| Compound | Symmetry | Theory | Result |
|---|---|---|---|
| triclinic Pd3Au2CuY2Ca | P1 | ML-r²SCAN | ε″ (interband, 3 eV) 10.7 |
| tetragonal Sc3GaIr4Ca2 | P-4m2 | ML-r²SCAN | ε″ (interband, 3 eV) 12.4 |
| triclinic Ru4Fe4V6TiTa | P-1 | ML-r²SCAN | C12 114 GPa |
| tetragonal RuK4O4 | I4/m | ML-r²SCAN | electron density-of-states effective mass 21.6 m0 |
| PdCuAsO | P4/nmm | ML-HSE | predicted E_gap with SO coupling 0.01 eV |
| tetragonal AsTaVO6 | P42nm | ML-r2SCAN+U | elastic anisotropy (universal index) 1.33 |
| tetragonal Ag3CuSr4 | P4/mmm | ML-r²SCAN | wavelength at the reflectance minimum 643 nm |
| ZnSr2MgSi2O8 | P-3m1 | ML-r²SCAN | R (below Eg) 0.076 |